# Output of a DFT surrogate for real and hypothetical materials (not simulated directly)

Calculations on the In0.375Al0.625As0.75P0.25/Al0.875Ga0.125As0.75Sb0.25 interface, (001) orientation, at the in-plane lattice constant of GaAs with ML-HSE06 with spin–orbit coupling (remark: this method failed a lab check) yield a conduction band offset Ec(Al0.875Ga0.125As0.75Sb0.25) − Ec(In0.375Al0.625As0.75P0.25) of -0.09 eV. With ML-HSE06 with spin–orbit coupling, we obtain for the AlP1−xSbx (x = 0.125)/AlxGa1−xAs (x = 0.8125) interface, (001) orientation, at the in-plane lattice constant of GaAs (remark: this method failed a lab check) a conduction band offset Ec(Al0.8125Ga0.1875As) − Ec(AlP0.875Sb0.125) of 0.47 eV. Calculations on the ZnO/InxAl1−xN (x = 0.125) interface, (10−10) orientation, at the in-plane lattice constant of GaN with ML-HSE06 with spin–orbit coupling (remark: this method failed a lab check) yield a conduction band offset Ec(In0.125Al0.875N) − Ec(ZnO) of 0.91 eV. With ML-HSE06 with spin–orbit coupling, we obtain for the In0.125Al0.8125Ga0.0625Sb/HgxCd1−xS (x = 0.3125) interface, (001) orientation, at the in-plane lattice constant of InP (remark: this method failed a lab check) a conduction band offset Ec(Hg0.3125Cd0.6875S) − Ec(In0.125Al0.8125Ga0.0625Sb) of -1.08 eV. Calculations on the Al0.25Ga0.75As0.6875P0.3125/Zn0.375Cd0.5Mg0.125S interface, (001) orientation, at the in-plane lattice constant of In0.25Al0.75As with ML-HSE06 with spin–orbit coupling (remark: this method failed a lab check) yield a conduction band offset Ec(Zn0.375Cd0.5Mg0.125S) − Ec(Al0.25Ga0.75As0.6875P0.3125) of -0.42 eV. With ML-HSE06 with spin–orbit coupling, we obtain for the In0.125Al0.6875Ga0.1875N/GaN interface, (10−10) orientation, at the in-plane lattice constant of GaN (remark: this method failed a lab check) a conduction band offset Ec(GaN) − Ec(In0.125Al0.6875Ga0.1875N) of -0.32 eV. With ML-HSE06 with spin–orbit coupling, we obtain for Al0.25Ga0.75As0.0625P0.625Sb0.3125/Al0.625Ga0.375P on GaAs(001) (remark: this method failed a lab check) a conduction band offset Ec(Al0.625Ga0.375P) − Ec(Al0.25Ga0.75As0.0625P0.625Sb0.3125) of -0.45 eV. Calculations on the InxGa1−xP (x = 0.875)/GaAs1−xPx (x = 0.625) interface, (001) orientation, at the in-plane lattice constant of AlP with ML-HSE06 with spin–orbit coupling (remark: this method failed a lab check) yield a conduction band offset Ec(GaAs0.375P0.625) − Ec(In0.875Ga0.125P) of 0.45 eV.